ML-r2SCAN+rVV10 predicts that a (40-1) slab of SnSc2Ag2S6 [No. 12] has an ionisation energy of 6.2 eV.
ML-HSE06 gives NdTiSe3 [Pnma] an ion-clamped dielectric constant of 10.
ML-r2SCAN+rVV10 predicts that Ga2NaKCl8 [No. 148] has a predicted energy band gap of 5.3 eV.
ML-r2SCAN gives InTi on amorphous HfO2 (remark: a learned potential made the glass) a rigid work of separation of 1.8 J m-2.